# Approximate values from a learned model for possibly hypothetical materials (not calculations)

With ML-r2SCAN, we obtain for tetragonal La$_{3}$Fe$_{7}$Tc$_{2}$ (I4cm) a minimum plasma frequency of 1.36 eV.

Calculations on Sr4Ni2MoO6F6 (P43) with ML-r²SCAN+U yield an estimated rate of change of the minimum vertical gap with the natural logarithm of volume of 2.11 eV.

With ML-r2SCAN, we obtain for tetragonal YCu$_{8}$Zn$_{4}$ (I4/mmm) a reflectivity for light of wavelength 550 nm of 70.1 %.

Calculations on SbGaO4 (Cmmm) with ML-HSE06 yield an estimated E$_{g}$ (direct) of 3.02 eV.

Calculations on SrPb2O2Br2 (P-1) with ML-r²SCAN+rVV10 yield a magnetic moment per atom of 0.000 μB per atom.

With ML-PBE0, we obtain for orthorhombic Sr$_{3}$Ti$_{2}$O$_{7}$ (Cmcm) an estimated E$_{g}$^SOC of 4.26 eV.

Calculations on hexagonal ScAg$_{2}$ (P6$_{3}$/mmc) with ML-r2SCAN yield a Debye temperature from the mean phonon frequency of 237 K.

With ML-r²SCAN+U shifted to the HSE06 gap, we obtain for monoclinic Sr$_{3}$Zr$_{2}$VO$_{9}$ (C2/m) a 589 nm absorption coefficient due to k-conserving transitions of 0.0 per μm.

Calculations on monoclinic ordered Mg$_{0.25}$Cd$_{0.75}$S (P2$_{1}$/m) with ML-r²SCAN+rVV10 yield a splitting of the top two valence bands of 0.002 eV.

With ML-r2SCAN, we obtain for orthorhombic Sc$_{4}$O$_{4}$Se$_{3}$ (Amm2) an elastic anisotropy (universal index) of 5.2.

With ML-r2SCAN, we obtain for BaIr2GeP (I4mm) an abs. cross section per particle volume (small sphere in water, 400–700 nm) of 15.4 μm²/μm³.

With ML-r2SCAN, we obtain for orthorhombic Na$_{3}$Ti$_{2}$AlHg$_{2}$ (C222$_{1}$) an abs. cross section per particle volume (small sphere in water, 400–700 nm) of 19.1 μm²/μm³.

Calculations on trigonal Tl$_{2}$HfAl$_{2}$O$_{6}$ (P$\bar{3}$m1) with ML-r²SCAN+rVV10 shifted to the HSE06 gap yield an ordinary refractive index at 589 nm of 2.14.

Calculations on monoclinic Ba$_{24}$Sr$_{11}$AlO$_{36}$ (Pm) with ML-r²SCAN shifted to the HSE06 gap yield a direct absorption edge (α = 1 μm⁻¹) of 1.24 eV.

Calculations on monoclinic Sc$_{5}$Ta$_{2}$Al$_{2}$S$_{7}$ (C2/m) with ML-r2SCAN yield a product of electrical resistivity ρ and carrier mean free path λ of 37.2 ×10⁻¹⁶ Ω m².

With ML-r2SCAN, we obtain for rhombohedral CoHf$_{3}$Se$_{6}$ (R$\bar{3}$) a density of states at the Fermi level of 0.295 per eV per atom.

Calculations on orthorhombic RhTi$_{6}$N$_{4}$ (Cmcm) with ML-r2SCAN yield an interband ε$_{2}$ averaged over 800–2500 nm of 46.4.

With ML-r2SCAN, we obtain for cubic K$_{3}$GeF$_{7}$ (P$\bar{4}$3m) a DOS-weighted average phonon frequency ω$_{av}$ of 251 1/cm.

With ML-r²SCAN+rVV10, we obtain for cubic TaN(100)/sulvanite-type Cu$_{3}$VSe$_{4}$(110) an interfacial dipole of -0.95 eV.

With ML-r2SCAN, we obtain for tetragonal BaMgPbGa$_{2}$ (P4/mmm) a Re ε$_{r}$ at 633 nm wavelength of -5.5.

With ML-r²SCAN shifted to the HSE06 gap, we obtain for monoclinic Fr$_{7}$Li$_{3}$AlCo$_{9}$H$_{38}$ (Cm) a direct absorption edge (α = 10 μm⁻¹) of 3.73 eV.

With ML-r2SCAN, we obtain for triclinic Zr$_{4}$Ti$_{3}$GeSb$_{3}$ (P1) a minimum plasma frequency of 1.46 eV.

Calculations on monoclinic Zn$_{2}$Co$_{3}$O$_{8}$ (C2/m) (at 300 K) with ML-r²SCAN+U yield a percentage contribution of four-phonon processes to the scattering of heat-carrying phonons of 6.5.

With ML-r²SCAN+U, we obtain for monoclinic Mn$_{3}$NbO$_{8}$ (Cc) a m$_{e}$* (DOS) of 3.8 m_0.

With ML-r2SCAN, we obtain for La2CuPN (P21/m) an E of 127 GPa.

Calculations on monoclinic Pd$_{8}$CoAl$_{2}$ (C2/m) with ML-r2SCAN yield a binding energy per atom relative to free atoms (SOC included) of 4.53 eV atom⁻¹.

With ML-r²SCAN+rVV10, we obtain for Ge2Au3RbN8O2 (P-1) an elastic constant C$_{13}$ of 18 GPa.

Calculations on HoAsTe (Pnma) with ML-r²SCAN+rVV10 shifted to the HSE06 gap yield an ideal solar cell efficiency η (thickness L = 0.5 μm, direct absorption) of 13.2 %.

Calculations on monoclinic Ni$_{3}$Sn$_{4}$(20$\bar{1}$) deposited on trigonal La$_{2}$O$_{2}$Se(01$\bar{1}$1) with ML-r²SCAN+rVV10 with HSE06 band edges (remark: this method failed a lab check) yield a p-type Schottky barrier of 1.96 eV.

Calculations on monoclinic In$_{6}$Te$_{3}$Se$_{3}$I$_{2}$ (Cm) with ML-r²SCAN+rVV10 yield a minimum lattice contribution to the thermal conductivity of 0.298 W m⁻¹ K⁻¹.

With ML-r²SCAN+U, we obtain for the (1-10) surface of Co9O10 (P-1) (from the bulk band edges) a CBM depth below vacuum of 3.88 eV.

Calculations on tetragonal La$_{4}$SbTe$_{3}$ (I4/mmm) with ML-HSE06 yield an estimated E$_{g}$^SOC of 0.00 eV.